Estimated by a model fitted to DFT

Q: What does ML-estimated r2SCAN+rVV10 give for P6/mmm TiB2(10-12) on top of Pnnm RuAs2(101) (remark: this method failed a lab check: work of separation)?
A: The W_sep is 3.4 J m⁻².

Q: What does ML-estimated r2SCAN+rVV10 give for P63/mmc Pt2B(10-10) on top of Fm-3m NaCl(100) (remark: this method failed a lab check: work of separation)?
A: The W_sep is 0.42 J m⁻².

Q: What does ML-estimated r2SCAN+rVV10 give for Pnnm CuSe2(001) on top of Fddd Ag2SeO4(001) (remark: this method failed a lab check: work of separation)?
A: The W_sep is 0.7 J m⁻².

Task: estimate the ML-estimated r2SCAN+rVV10 result for Immm Li2PdO2(001) on top of Pnnm InS(101).
Answer: W_sep 0.55 J m⁻²